Estimated by a model fitted to DFT

ML-estimated HSE06 gives Zr at a site normally held by Sn adjacent to Be substituting for Sn in litharge-type SnO a reaction energy gain for Be_Sn(-2) + Zr_Sn(0) → Be_Sn–Zr_Sn(-2) of 0.08 eV.
estimated HSE06 predicts that Zn at a site normally held by In in the first coordination shell of substitutional As on the P site in zinc-blende InP [F-43m] has a complex binding energy for total charge -1 of 0.06 eV.
estimated HSE06 predicts that a H_i interstitial next to a Mn interstitial in In0.5Ga0.5As, with In and Ga in alternate (001) planes (the real alloy is mostly random) (remark: shallow levels aren't counted) has a E(+1/0) − E_VBM of 0.58 eV.
ML-HSE06 predicts that the first-neighbour pair formed by Zn on the Mg sublattice and Na substituting for Mg in rock-salt MgO (remark: shallow levels aren't counted) has a position of the +1/0 level above the VBM of 0.36 eV.
ML-predicted HSE06 predicts that the As-on-O substitution as a nearest neighbour of substitutional P on the Si site in low quartz (SiO2) (remark: shallow levels aren't counted) has a +1/0 thermodynamic level below the CBM of 5.42 eV.
surrogate HSE06 predicts that a vacant P site beside a Ca atom occupying a Ga site in 3C-GaP has a Fermi-level-dependent binding energy at mid-gap of 1.36 eV.
ML-estimated HSE06 gives O on C's site next to interstitial F in diamond (C) an energy lowering upon pairing, O_C(-1) + F_i(-1) → O_C–F_i(-2) of 1.05 eV.
estimated HSE06 gives a complex of Ba at a Zn site and Sn substituting for In in InGaZnO4 [P2/m] (an ordered alloy) a binding energy at E_F = mid-gap of 0.07 eV.
estimated r2SCAN predicts that vacancy-mediated Lu diffusion in Ga2O3 [C2/m] (β-phase, on Ga's site, paired with a vacancy of Ga, charge -3) has a rate-limiting migration barrier of 2.14 eV.
ML-HSE06 gives Cd on Al's site next to S on O's site in α-Al2O3 [R-3c] a pair binding energy at total charge +1 of 1.57 eV.
estimated HSE06 predicts that Ba on Hf's site next to interstitial O in baddeleyite-type HfO2 has a binding energy of the neutral pair of 1.6 eV.
ML-estimated HSE06 predicts that Na on W's site next to Re on W's site in bulk 2H-WSe2 has a binding energy (positive if they attract) (Na_W(-2) + Re_W(+1) → Na_W–Re_W(-1)) of 1.14 eV.
estimated HSE06 predicts that a vacancy on the Si sublattice with one Cd atom in place of a host Si atom as its nearest neighbour in 4H-SiC [P63mc] has a binding energy of the pair in charge state -4 of -1.3 eV.
ML-predicted HSE06 gives a nearest-neighbor pair of a H interstitial and Te in place of one O atom in monoclinic ZrO2 [P21/c] a binding energy (Fermi level at the conduction band's bottom) of 0.39 eV.
ML-estimated HSE06 predicts that Cl occupying one S site immediately neighbouring interstitial Na in zinc-blende ZnS [F-43m] has a binding energy of the pair in charge state 0 of -0.05 eV.
ML-predicted HSE06 predicts that Ta atom at an interstitial site carrying total charge +1 in garnet Y3Al5O12 has an energy barrier for diffusion (excluding formation) of 1.04 eV.